Machine-learning estimates, not calculations

| crystal | symmetry | system | functional | remark | result |
|---|---|---|---|---|---|
| c-Si | - | nearest-neighbor Mn_i–K_i pair | ML-estimated HSE06 | - | pairing energy (n-type limit, EF = Ec, energy released on pairing) 0.39 eV |
| alpha-Al2O3 | R-3c | nearest-neighbor S_O–Fe_Al pair | ML-predicted HSE06 | - | pairing energy (neutral pair from neutral constituents, energy released on pairing) 0.61 eV |
| zinc-blende InP | - | nearest-neighbor Cu_i–Ga_P pair | estimated HSE06 | shallow levels aren't counted | (0/1+) CTL below the CBM 0.84 eV |
| hexagonal La2O3 | - | nearest-neighbor N_i–Ge_La pair | ML-predicted HSE06 | shallow levels aren't counted | (4-/2-) CTL above the VBM 4.69 eV |
| zinc-blende ZnTe | F-43m | interstitial S diffusion, charge state 0 | ML-estimated r2SCAN | - | migration barrier 0.55 eV |
| α-quartz SiO2 | P3221 | As on O's site next to Y on Si's site | ML-predicted HSE06 | - | pairing energy (As_O• + Y_Si× → (As_O–Y_Si)•, energy released on pairing) 3.71 eV |
| cubic Y2O3 | Ia-3 | nearest-neighbor Ge_Y–Cu_Y pair | ML-predicted HSE06 | shallow levels aren't counted | (3-/1-) CTL above the VBM 4.12 eV |
| Cu2O | Pn-3m | nearest-neighbor F_i–Nb_Cu pair | estimated HSE06 | - | pairing energy (Nb_Cu•• + F_i′ → (Nb_Cu–F_i)•, energy released on pairing) 1.35 eV |